Estimates, from a fitted model

ML-estimated band gap energy [eV]:
Li3 Rb1 Tb2 Te5, 1.54
germanium carbide, 2.58
O8 Pt6 Si1, 1.44
Dy1 K1 S4 Si1, 3.53
SrCdO2, 3.00
Mg3 Sb3 Sm1, 0.51
Li2In2SiS5.25O0.75, 3.63
LiBi0.8Tb0.2As2S6, 1.57
Ag1 P1 Sn1, 0.80
Be0.3Mg1.7GeS4, 3.08
Cs2AgBi0.82Sb0.18Br6, 2.14
Br3 Ga1 H9 N3, 4.66
LiNbGeO4.95S0.05, 3.71
Nb1 O6 Sr2 Tm1, 3.90
Sn3AsS4Cl, 1.68
Cd1 O5 Se1, 3.94
TmAg3Te3, 0.56
CuBiS0.8Se0.2O, 1.00
Sb0.2I0.8O2, 2.78
Cu0.55Al0.6Ge0.4Te2, 0.88
Ag2 Fe9 Rb6 Te13, 0.46
W0.95Hf0.05Se2, 1.55
O4 Pt1 Sn1, 2.26
MgTiTe3MoO11, 3.06
Cd2W3Se8, 0.95
Gd2 O6 Sn1 Zn1, 4.63
CuAl0.32In0.68Te2, 1.29
diantimony pentasulfide, 1.91
Cu2 Pb1 S4 Sr1, 1.45
Br3 H8 O13 Yb1, 4.01
Cr1 F1 Li3 O4, 3.08
Cs0.7Na0.3InTe2O6, 3.95